Estimates for ideal, clean interfaces

Cs (110) on Mg (10-10) was studied in ML-predicted r²SCAN+rVV10, where its interface separation energy equals 0.55 J/m2.
MnIr (112) on TmIn3 (110) was studied in ML-predicted r²SCAN+rVV10, where its interface separation energy equals 3.03 J/m2.
rhombohedral Al2O3 (0001) on wurtzite CuI (10-10) was studied in ML-predicted r²SCAN+rVV10, where its interface separation energy equals 0.61 J/m2.
Within ML-predicted r²SCAN+rVV10, bcc W (100) on BaNb7O9 (001) is found to have an interface separation energy of 2.5 J/m2.
Ta2Se (001) on K (110) was studied in ML-predicted r²SCAN+rVV10, where its interface separation energy equals 0.67 J/m2.
Within ML-predicted r²SCAN+rVV10, BaMoO4 (001) on Cu2CdSnS4 (001) is found to have an interface separation energy of 0.52 J/m2.
FeNi (101) on hexagonal GaN (10-10) was studied in ML-predicted r²SCAN+rVV10 (remark: this method failed a lab check: work of separation), where its interface separation energy equals 2.43 J/m2.
Pm-3m FeCo(110) on P63/mmc La(0001) was studied in ML-predicted r²SCAN+rVV10, where its interface separation energy equals 3.19 J/m2.
Within ML-predicted r²SCAN+rVV10, Au (110) on Zr5Al3C (0001) is found to have an interface separation energy of 3.78 J/m2.
Within ML-predicted r²SCAN+rVV10, DyH2 (111) on AcH2 (111) is found to have an interface separation energy of 0.94 J/m2.
Cu3Al (001) on SrO (100) was studied in ML-predicted r²SCAN+rVV10 (remark: this method failed a lab check: work of separation), where its interface separation energy equals 0.92 J/m2.
Within ML-predicted r²SCAN+rVV10, CrO2 (110) on YNiSb (110) (remark: this method failed a lab check: work of separation) is found to have an interface separation energy of 2.6 J/m2.